Task: estimate the ML-DFT (PBEsol) result for ScNi5Zn7 [Imm2].
Answer: shear modulus μ 57 GPa